Surrogate-model predictions

[ML-estimated r2SCAN+rVV10] Pnma CaZrO3(001) on Pnma SrZrO3(001): work per unit area to separate the interface into two free surfaces = 3.1 J/m^2
[ML-estimated r2SCAN+rVV10] La₁₀Si₈O₃(101̄0)/BaMg₂As₂(101̄1) (remark: this method failed a lab check: work of separation): work per unit area to separate the interface into two free surfaces = 1.1 J/m^2
[ML-estimated r2SCAN+rVV10] Fddd Sc2S3(001) on 4H SiC(10-10): work per unit area to separate the interface into two free surfaces = 1.2 J/m^2
[ML-estimated r2SCAN+rVV10] tetragonal PbTiO₃(100)/Ca₃WO₆(001): work per unit area to separate the interface into two free surfaces = 2.9 J/m^2
[ML-estimated r2SCAN+rVV10] Zr(0001) coating on corundum-type In₂O₃(0001) (remark: this method failed a lab check: a work of adhesion's change between two substrates): reversible work per unit area to separate the interface into two free surfaces = 3.2 J/m^2
[ML-estimated r2SCAN+rVV10] I4/mmm Hf3Te2(001) on Cmcm CaAg(001): work per unit area to separate the interface into two free surfaces = 1 J/m^2
[ML-estimated r2SCAN+rVV10] CoSi₂(111)/Tb₂O₂Te(101) (remark: this method failed a lab check: work of separation): work per unit area to separate the interface into two free surfaces = 1.3 J/m^2
[ML-estimated r2SCAN+rVV10] monoclinic Al₂O₃(100)/MgGeP₂(001): work per unit area to separate the interface into two free surfaces = 0.5 J/m^2
[ML-estimated r2SCAN+rVV10] R-3m Bi(0001) on P3112 V6C5(0001): work per unit area to separate the interface into two free surfaces = 1.1 J/m^2
[ML-estimated r2SCAN+rVV10] Nb₃Si₂(100)/Nb₃S₄(101̄0): work per unit area to separate the interface into two free surfaces = 3 J/m^2
[ML-estimated r2SCAN+rVV10] Im-3m Nb(110) on P63mc InN(10-10) (remark: this method failed a lab check: work of separation): work per unit area to separate the interface into two free surfaces = 3.2 J/m^2
[ML-estimated r2SCAN+rVV10] Pm-3m Cu3Au(110) on I41/amd Sn(110): work per unit area to separate the interface into two free surfaces = 2.1 J/m^2
[ML-estimated r2SCAN+rVV10] Cu₃Au(100)/ZrB₁₂(100): work per unit area to separate the interface into two free surfaces = 3.7 J/m^2
[ML-estimated r2SCAN+rVV10] Mo₅Si₃(110)/SrBi₂O₄(100) (remark: this method failed a lab check: work of separation): work per unit area to separate the interface into two free surfaces = 1.2 J/m^2
[ML-estimated r2SCAN+rVV10] Ir₃Ge₇(110)/DyNiSb(110) (remark: this method failed a lab check: work of separation): work per unit area to separate the interface into two free surfaces = 2.3 J/m^2
[ML-estimated r2SCAN+rVV10] Al(111) coating on SrF₂(111) (remark: this method failed a lab check: a work of adhesion's change between two substrates): reversible work per unit area to separate the interface into two free surfaces = 0.4 J/m^2